## amorphous arsenic-tellurium-sulfur (18 at.% As, 9 at.% Te and 73 at.% S)
ML-r2SCAN+D3 results
remark: a learned potential made the glass
ΔE$_{form}$: 0.04 eV per atom

## a-Si$_{35.4}$La$_{1.9}$O$_{40.8}$N$_{21.9}$
ML-r2SCAN results
remark: a learned potential made the glass
ΔE$_{form}$: -2.20 eV per atom

## amorphous germanium-silicon-antimony-sulfur (17 at.% Ge, 28 at.% Si, 17 at.% Sb and 38 at.% S)
ML-r2SCAN+D3 results
remark: a learned potential made the glass
ΔE$_{form}$: -0.21 eV per atom

## amorphous gallium-germanium-silicon-tellurium (3 at.% Ga, 38 at.% Ge, 10 at.% Si and 49 at.% Te)
ML-r2SCAN+D3 results
remark: a learned potential made the glass
ΔE$_{form}$: 0.05 eV per atom

## amorphous Ga42Ta35Si15Ti8 oxide
ML-r2SCAN results
remark: a learned potential made the glass
ΔE$_{form}$: -2.72 eV per atom

## a-Si$_{27.3}$Ta$_{5.8}$Ti$_{3.3}$O$_{39.4}$N$_{24.2}$
ML-r2SCAN results
remark: a learned potential made the glass
ΔE$_{form}$: -2.13 eV per atom

## amorphous germanium-arsenic-sulfur (40 at.% Ge, 14 at.% As and 46 at.% S)
ML-r2SCAN+D3 results
remark: a learned potential made the glass
ΔE$_{form}$: -0.13 eV per atom

## amorphous gallium-silicon-tellurium-selenium (30 at.% Ga, 8 at.% Si, 45 at.% Te and 17 at.% Se)
ML-r2SCAN+D3 results
remark: a learned potential made the glass
ΔE$_{form}$: -0.28 eV per atom

## amorphous arsenic-selenium-sulfur (51 at.% As, 12 at.% Se and 37 at.% S)
ML-r2SCAN+D3 results
remark: a learned potential made the glass
ΔE$_{form}$: -0.02 eV per atom

## a-Al$_{19.1}$La$_{15.2}$Si$_{4.7}$O$_{60.9}$
ML-r2SCAN results
remark: a learned potential made the glass
ΔE$_{form}$: -3.37 eV per atom

## a-Si$_{25.9}$Al$_{9.4}$Sc$_{3.9}$O$_{38.2}$N$_{22.5}$
ML-r2SCAN results
remark: a learned potential made the glass
ΔE$_{form}$: -2.27 eV per atom

## a-Si$_{15.7}$Ta$_{10.2}$Sc$_{6.9}$O$_{67.2}$
ML-r2SCAN results
remark: a learned potential made the glass
ΔE$_{form}$: -3.06 eV per atom

## amorphous As39Ge9Se52
ML-r2SCAN+D3 results
remark: a learned potential made the glass
ΔE$_{form}$: -0.04 eV per atom

## amorphous Si69Al28Y3 oxynitride with 40% N
ML-r2SCAN results
remark: a learned potential made the glass
ΔE$_{form}$: -2.17 eV per atom

## a-Si$_{30.6}$Sr$_{4.2}$O$_{65.3}$
ML-r2SCAN results
remark: a learned potential made the glass
ΔE$_{form}$: -2.96 eV per atom

## a-Ta$_{15.1}$Al$_{12.2}$Si$_{5.6}$O$_{67.2}$
ML-r2SCAN results
remark: a learned potential made the glass
ΔE$_{form}$: -2.99 eV per atom

## a-Ga$_{37.8}$Sr$_{5.6}$O$_{45.3}$N$_{11.3}$
ML-r2SCAN results
remark: a learned potential made the glass
ΔE$_{form}$: -2.02 eV per atom

## amorphous germania
ML-r2SCAN results
remark: a learned potential made the glass
ΔE$_{form}$: -2.09 eV per atom

## amorphous gallium-arsenic-antimony-selenium (9 at.% Ga, 49 at.% As, 35 at.% Sb and 7 at.% Se)
ML-r2SCAN+D3 results
remark: a learned potential made the glass
ΔE$_{form}$: -0.06 eV per atom

## a-Sr$_{18}$Ta$_{11.2}$Si$_{8.2}$O$_{62.5}$
ML-r2SCAN results
remark: a learned potential made the glass
ΔE$_{form}$: -3.17 eV per atom

## amorphous As86La8Al6 oxide
ML-r2SCAN results
remark: a learned potential made the glass
ΔE$_{form}$: -2.02 eV per atom

## amorphous As36Ge25Se26Te13
ML-r2SCAN+D3 results
remark: a learned potential made the glass
ΔE$_{form}$: 0.01 eV per atom

## a-Si$_{23.5}$Mg$_{17.1}$O$_{49.9}$N$_{9.5}$
ML-r2SCAN results
remark: a learned potential made the glass
ΔE$_{form}$: -2.59 eV per atom

## a-Si$_{22.9}$Ta$_{6.1}$Sc$_{5.1}$O$_{59.9}$N$_{5.9}$
ML-r2SCAN results
remark: a learned potential made the glass
ΔE$_{form}$: -2.81 eV per atom

## a-Al$_{25.4}$Ta$_{10.4}$O$_{64.2}$
ML-r2SCAN results
remark: a learned potential made the glass
ΔE$_{form}$: -3.06 eV per atom

## a-Si$_{27.6}$Ta$_{4.9}$O$_{67.5}$
ML-r2SCAN results
remark: a learned potential made the glass
ΔE$_{form}$: -2.93 eV per atom

## amorphous gallium-silicon-selenium (37 at.% Ga, 4 at.% Si and 59 at.% Se)
ML-r2SCAN+D3 results
remark: a learned potential made the glass
ΔE$_{form}$: -0.59 eV per atom

## silicon yttrium titanium oxide glass (Y/(Si+Y+Ti) = 0.04, Ti/(Si+Y+Ti) = 0.04)
ML-r2SCAN results
remark: a learned potential made the glass
ΔE$_{form}$: -2.96 eV per atom

## amorphous Te81La19 oxynitride with 5% N
ML-r2SCAN results
remark: a learned potential made the glass
ΔE$_{form}$: -1.77 eV per atom

## amorphous germanium-silicon-antimony-selenium (23 at.% Ge, 10 at.% Si, 26 at.% Sb and 41 at.% Se)
ML-r2SCAN+D3 results
remark: a learned potential made the glass
ΔE$_{form}$: -0.11 eV per atom

## amorphous Se80Ta12Y8 oxynitride with 18% N
ML-r2SCAN results
remark: a learned potential made the glass
ΔE$_{form}$: -1.65 eV per atom

## amorphous germanium-silicon-tellurium-selenium (17 at.% Ge, 8 at.% Si, 61 at.% Te and 14 at.% Se)
ML-r2SCAN+D3 results
remark: a learned potential made the glass
ΔE$_{form}$: 0.00 eV per atom